CdGeAsP in Cc by ML-DFT (r2SCAN) -> abs(d_h) 0.4 pC/N